Estimated by a model fitted to DFT

Crystal, Space group, System, Theory, Remark, Result
monoclinic HfO2, -, (Ca(Hf)–P(Hf)) defect complex, estimated HSE06, -, "binding energy of the complex (Fermi level at the host's own trapped hole's level, energy released on pairing) 1.17 eV"
wurtzite AlN, P63mc, Fe on Al's site next to Sn on Al's site, ML-estimated HSE06, -, "binding energy of the complex ((Fe(Al)-Sn(Al))^{2-} from Fe(Al)^{-} + Sn(Al)^{-}, energy released on pairing) -0.11 eV"
4H-SiC, -, (Ag(C)–Cl(C)) defect complex, estimated HSE06, shallow levels aren't counted, (2+/+) thermodynamic transition level above the valence band edge 1.17 eV
low quartz (SiO2), -, (Ag(Si)–O(i)) defect complex, ML-estimated HSE06, shallow levels aren't counted, (-/2-) thermodynamic transition level above the valence band edge 3.82 eV
hexagonal La2O3, P-3m1, (Mn(La)–Si(La)) defect complex, estimated HSE06, shallow levels aren't counted, (-/3-) thermodynamic transition level above the valence band edge 4.75 eV
ZB InP, -, (Be(In)–Ta(In)) defect complex, surrogate HSE06, -, "binding energy of the complex (Fermi energy at the conduction band edge, energy released on pairing) 0.16 eV"
zinc-blende GaAs, F-43m, Li on Ga's site next to Na on Ga's site, ML-estimated HSE06, -, "binding energy of the complex ((Li(Ga)-Na(Ga))^{4-} from Li(Ga)^{2-} + Na(Ga)^{2-}, energy released on pairing) -1.18 eV"
zinc-blende Si0.5Ge0.5, -, "(Bi(Si)–Ga(Si)) defect complex, an ordered alloy", ML-estimated HSE06, -, "binding energy of the complex ((Bi(Si)-Ga(Si))^{0} from Bi(Si)^{+} + Ga(Si)^{-}, energy released on pairing) 0.29 eV"